Machine-learning estimates, not calculations

formula & symmetry & system & theory & remark & result \\
\hline
WSe$_{2}$ (tungsten diselenide) & P6$_{3}$/mmc & Ti$_{i}$ diffusion, bulk 2H, 2+ charge state & ML-predicted r²SCAN & - & migration barrier 1.5 eV \\
In2O3 & Ia-3 & Cr migration by the interstitial mechanism, bixbyite, charge +2 & surrogate r²SCAN & - & migration barrier 1.28 eV \\
CuAu-type InGaAs$_{2}$ & - & S at the As position adjacent to Ag at the In position (SAs–AgIn), ordered alloy & surrogate HSE & - & complex binding energy (Ag$_{In}^{-2}$ + S$_{As}^{+1}$ -> (Ag$_{In}$–S$_{As}$)$^{-1}$, energy released on pairing) 0.84 eV \\
BN (boron nitride) & F$\bar{4}$3m & interstitial F atom adjacent to a N vacancy (F$_{i}$–V$_{N}$) & ML-predicted HSE & shallow levels aren't counted & charge-state transition level (+2/+1) referenced to the VBM 1.46 eV \\
rutile SnO2 & P42/mnm & Ga on Sn's site next to interstitial Cu & ML-estimated HSE & shallow levels aren't counted & charge-state transition level (+2/+1) under the CBM 2.23 eV \\
TaC (tantalum carbide) & Fm$\bar{3}$m & vacancy-mediated vanadium diffusion on the Ta sublattice, rock-salt & ML-r²SCAN & - & migration barrier 4.69 eV \\
fluorite calcium fluoride & - & Li at the Ca position adjacent to C at the Ca position (LiCa–CCa) & ML-HSE & shallow levels aren't counted & charge-state transition level (−3/−4) referenced to the VBM 8.41 eV \\
monoclinic gallium oxide & - & Ga vacancy adjacent to Ca at the Ga position (VGa–CaGa) & ML-estimated HSE & - & complex binding energy (Ca$_{Ga}^{-1}$ + V$_{Ga}^{-2}$ -> (Ca$_{Ga}$–V$_{Ga}$)$^{-3}$, energy released on pairing) -0.2 eV \\
C (carbon) & Fd$\bar{3}$m & interstitial Ni atom adjacent to a P substitutional (Ni$_{i}$–P$_{C}$) & ML-HSE & shallow levels aren't counted & charge-state transition level (+1/0) referenced to the VBM 2.86 eV \\
YOF & R-3m & Ti migration by the vacancy mechanism, rhombohedral, on Y's site, paired with a vacancy of Y, charge -2 & ML-estimated HSE & - & migration barrier 3.04 eV \\
4H-silicon carbide & - & interstitial Fe atom adjacent to K at the Si position (Fe$_{i}$–K$_{Si}$) & estimated HSE & shallow levels aren't counted & charge-state transition level (+2/+1) referenced to the VBM 0.06 eV \\
ferroelectric orthorhombic hafnium oxide & - & interstitial F atom adjacent to Sc at the Hf position (F$_{i}$–Sc$_{Hf}$) & surrogate HSE & shallow levels aren't counted & charge-state transition level (−1/−2) referenced to the VBM 1.48 eV \\
wurtzite aluminum nitride & P6$_{3}$mc & Ti at the Al position adjacent to As at the N position (TiAl–AsN) & ML-predicted HSE & shallow levels aren't counted & charge-state transition level (+3/+2) referenced to the VBM 0.22 eV \\
ceria (CeO$_{2}$) & Fm$\bar{3}$m & interstitial H atom adjacent to I at the O position (H$_{i}$–I$_{O}$) & estimated HSE & - & complex binding energy (neutral defects, energy released on pairing) 0.88 eV \\
alpha-alumina & R$\bar{3}$c & interstitial vanadium atom adjacent to B at the Al position & estimated HSE & - & complex binding energy (B$_{Al}^{0}$ + vanadium$_{i}^{+1}$ -> (B$_{Al}$–vanadium$_{i}$)$^{+1}$, energy released on pairing) 1.46 eV \\
sphalerite zinc selenide & - & Re at the Zn position adjacent to Fe at the Zn position (ReZn–FeZn) & surrogate HSE & shallow levels aren't counted & charge-state transition level (+2/+1) referenced to the VBM 0.36 eV \\
β-silicon nitride & P6$_{3}$/m & Ge at the Si position adjacent to Cd at the Si position (GeSi–CdSi) & estimated HSE & - & complex binding energy (Cd$_{Si}^{-2}$ + Ge$_{Si}^{0}$ -> (Cd$_{Si}$–Ge$_{Si}$)$^{-2}$, energy released on pairing) -0.06 eV \\
m-zirconia & - & interstitial vanadium atom adjacent to La at the Zr position & surrogate HSE & shallow levels aren't counted & charge-state transition level (+1/0) referenced to the VBM 3.37 eV \\
GaP (gallium phosphide) & F$\bar{4}$3m & V$_{Ga}$-mediated Zr$_{Ga}$ diffusion, zinc-blende, 2- charge state & estimated r²SCAN & - & migration barrier 2.17 eV \\
rutile germanium dioxide & P4$_{2}$/mnm & interstitial Mn atom adjacent to P at the O position (Mn$_{i}$–P$_{O}$) & ML-predicted HSE & - & complex binding energy (P$_{O}^{-1}$ + Mn$_{i}^{+1}$ -> (P$_{O}$–Mn$_{i}$)$^{0}$, energy released on pairing) 1.23 eV \\
InGaZnO4 & P2/m & Li on Zn's site next to Sb on Zn's site, an ordered alloy & ML-estimated HSE & - & complex binding energy (Li$_{Zn}^{-1}$ + Sb$_{Zn}^{+1}$ -> (Li$_{Zn}$–Sb$_{Zn}$)$^{0}$, energy released on pairing) 0.5 eV \\
cubic scandium oxide & Ia$\bar{3}$ & Cl at the O position adjacent to Al at the Sc position (ClO–AlSc) & ML-estimated HSE & - & complex binding energy (Al$_{Sc}^{0}$ + Cl$_{O}^{0}$ -> (Al$_{Sc}$–Cl$_{O}$)$^{0}$, energy released on pairing) 1.05 eV \\
HfZrO4 & Pc & In on Zr's site next to La on Zr's site, an ordered alloy & ML-estimated HSE & - & complex binding energy (neutral defects, energy released on pairing) 0.91 eV \\
tetragonal strontium titanate & - & interstitial Mn atom adjacent to Cd at the Ti position (Mn$_{i}$–Cd$_{Ti}$) & surrogate HSE & - & complex binding energy (neutral defects, energy released on pairing) 3.91 eV \\
c-silicon & - & interstitial Ni atom adjacent to an interstitial Cl atom (Ni$_{i}$–Cl$_{i}$) & ML-HSE & - & complex binding energy (Cl$_{i}^{+1}$ + Ni$_{i}^{0}$ -> (Cl$_{i}$–Ni$_{i}$)$^{+1}$, energy released on pairing) 0.27 eV \\
Ge (germanium) & Fd$\bar{3}$m & V$_{Ge}$-mediated Mo$_{Ge}$ diffusion, diamond-cubic, neutral charge state & ML-predicted r²SCAN & - & migration barrier 1.48 eV \\
sinoite (disilicon dinitride oxide) & - & Si vacancy adjacent to Be at the Si position (VSi–BeSi) & estimated HSE & - & complex binding energy (Be$_{Si}^{-2}$ + V$_{Si}^{-4}$ -> (Be$_{Si}$–V$_{Si}$)$^{-6}$, energy released on pairing) -2.87 eV \\
quartz (silica) & P3$_{2}$21 & Hf at the Si position adjacent to B at the Si position (HfSi–BSi) & ML-HSE & - & complex binding energy (B$_{Si}^{0}$ + Hf$_{Si}^{0}$ -> (B$_{Si}$–Hf$_{Si}$)$^{0}$, energy released on pairing) 0.52 eV \\
Cu$_{2}$O (cuprous oxide) & Pn$\bar{3}$m & B$_{i}$ diffusion, cuprite, 3+ charge state & estimated r²SCAN & - & migration barrier 0.85 eV \\
YF3 & Pnma & Ga migration by the interstitial mechanism, orthorhombic, charge +1 & ML-predicted HSE & - & migration barrier 1.02 eV \\
wurtzite GaN & P63mc & C on Ga's site next to interstitial Ga & ML-predicted HSE & shallow levels aren't counted & charge-state transition level (+2/+1) referenced to the VBM 2.48 eV \\
ZnS (zinc sulfide) & F$\bar{4}$3m & Li$_{i}$ diffusion, zinc-blende, 1+ charge state & ML-r²SCAN & - & migration barrier 0.59 eV \\